Calculated results with some random noise added

approximate HSE06 gives a nearest-neighbor pair of Ti at an Al site and substitutional C on the O sublattice in corundum (Al2O3) a thermodynamic charge transition level (+3/+1) from the valence band of 2.11 eV.
approximate HSE06 gives the N_O-Cu_i pair in monoclinic HfO2 in P21/c (remark: the host may rearrange around N_O–Cu_i(+6); N_O–Cu_i(+6) may not be converged; N_O–Cu_i(+5) may not be converged) a E(+6/+5) − E_VBM of 0.53 eV.